Machine-learning estimates (not first-principles results):

With ML-r²SCAN, we obtain for a largely disordered AlY gate on amorphous HfO2, with 7 O/nm² at the interface (remark: a learned potential made the glass) an ideal work of separation with unrelaxed surfaces of 3.36 J/m^2. With ML-r²SCAN, we obtain for a Fe3Ir gate on amorphous HfO2 (remark: a learned potential made the glass) an ideal work of separation with unrelaxed surfaces of 2.36 J/m^2. With ML-r²SCAN, we obtain for a Tl3Co gate on amorphous SiO2 (remark: a learned potential made the glass) an ideal work of separation with unrelaxed surfaces of 0.10 J/m^2. With ML-r²SCAN, we obtain for a Bi3Zn gate on amorphous Al2O3 (remark: a learned potential made the glass) an ideal work of separation with unrelaxed surfaces of 0.29 J/m^2.